ML-r2SCAN gives VMn3Ir12 (space group P4/mmm) a spin polarisation of current of 8 %.
ML-r2SCAN predicts that Zr2RuZn (space group P4/mmm) has a spin polarisation of current of 4 %.
ML-r2SCAN gives hexagonal NiCeP (space group No. 194) a spin polarisation of current of -11 %.
ML-r²SCAN+U predicts that CdIr2O6 (space group P42/mnm) has a spin polarisation of current of 3 %.